# Estimates from a network trained on simulations for real and hypothetical materials

[ML-r²SCAN] PdGe on F-terminated diamond(110): interface energy = -3.67 J/m²
[ML-r²SCAN] PdCu on AlGaN2(10-10): interface energy = 1.83 J/m²
[ML-r²SCAN] NaZnBi6 (space group Amm2): shear modulus = 8.4 GPa
[ML-r²SCAN+rVV10] UOBr3 (space group P42/mnm): mean electron effective mass = 15.4 electron masses
[ML-r²SCAN] ZnInYO4 (space group Imma) (remark: without LO-TO splitting): highest zone-center phonon frequency = 600 cm⁻¹
[ML-r²SCAN+rVV10] triclinic ZnC₈O₄F₄·4H₂O (space group P1̄): hole mass = 9.8 m_e
[ML-r²SCAN+rVV10] trigonal Li₂CaO₂ (space group P3̄m1): mean electron effective mass = 0.83 electron masses
[ML-DD-RSH-CAM] triclinic AuPS₄ (space group P1̄), Hᵢ (remark: further charges may be stable): transition level above valence band (+1/0) = 1.09 eV
[ML-r²SCAN] hexagonal Sc₂Zn₉Cu₂Sn (space group P6₃/mmc), (0001) facet: work function = 4.39 eV
[ML-r²SCAN] tetragonal Pd₄Ag₃ (space group I4/mmm): plasma frequency = 5.64 eV
[ML-r²SCAN] orthorhombic Ti₃CuN (space group Cmcm): bulk modulus = 174 GPa
[ML-r²SCAN+U] triclinic Ba₂EuPuO₆ (space group P1), (103) facet, from the bulk band edges: ionization potential = 4.92 eV
[ML-r²SCAN+rVV10 with HSE06 band edges] CoSn(101̄0) deposited on ZnTe(110) (remark: this method failed a lab check): electron barrier = 1.16 eV
[ML-DD-r²SCANH with spin-orbit coupling] Th2COTe (space group Cccm): estimated band gap = 1.44 eV
[ML-r²SCAN] rhombohedral K₃CeU₃S₈ (space group R3̄m): resistivity at 300 K = 93 μΩ cm
[ML-r²SCAN+rVV10] trigonal ZnIn₆SnAs₂Se₉ (space group P3m1): shear modulus = 16.2 GPa
[ML-r²SCAN] Ti6Nb7Al3B8 (space group Cmm2): resistivity at 300 K = 32.9 μΩ cm
[ML-r²SCAN+U+rVV10] monoclinic Mo₉S₂₃F₈ (space group Cm): estimated band gap = 1.92 eV
[ML-r²SCAN+rVV10] non-crystalline Al₀.₅₈Y₀.₂₁Ge₀.₁₂Mg₀.₀₉O₁.₅₁₅ (remark: a learned potential made the glass): formation energy = -3.14 eV/atom
[ML-r²SCAN] AcScH6 (space group P-1): estimated band gap = 1.76 eV
[ML-r²SCAN+rVV10 with HSE06 band edges] Pcca BiGaO3(010) on Pm-3m KZnF3(110): valence offset (film less substrate) = 3.02 eV
[ML-r²SCAN] Cs4LiSb2Cl12 (space group P4/mmm), (112) surface: surface energy = 0.13 J/m²
[ML-r²SCAN+rVV10] hexagonal SrAgSb (space group P6₃/mmc), Ag–Sb exchange defect, charge: 0: energy to exchange two nearby atoms = 2.59 eV
[ML-r²SCAN] cubic FePd₆Bi (space group Fm3̄m), (210) facet: surface energy = 1.40 J/m²
[ML-r²SCAN+rVV10] Pm-3m TiRe(110) on Pbam Y4C5(110) (remark: this method failed a lab check): work of separation = 2.98 J/m²
[ML-r²SCAN+U and HSE06] orthorhombic CuFeO(OH)₂F (space group I222): electronic permittivity = 3.52
[ML-r²SCAN+rVV10 with HSE06 band edges] MoS2 (space group P63/mmc), Ga on Mo's site (remark: further charges may be stable): transition level above valence band (+1/0) = 0.01 eV
[ML-r²SCAN] orthorhombic Ag₃In₈Mn (space group Imm2): estimated band gap = 0.00 eV
[ML-r²SCAN+U] triclinic SrCaCr(PO₄)₂ (space group P1̄) (remark: without LO-TO splitting): highest zone-center phonon frequency = 1142 cm⁻¹
[ML-GGA-PBEsol] orthorhombic La₂Ni₇P₄ (space group Pmn2₁), (110) facet: work function = 3.49 eV
[an ML model of the study of a defect (r²SCAN, against HSE06's band edges)] orthorhombic BaCaSi (space group Pnma), Agᵢ (remark: further charges may be stable): defect's formation energy in mid-gap, under the growth that favours it = 0.93 eV
[ML-HSE06+SOC] GaN/In₀.₁₈₇₅Al₀.₂₅Ga₀.₅₆₂₅N interface grown on AlN(0001) (remark: this method failed a lab check): electron barrier from the first layer into the second = -0.31 eV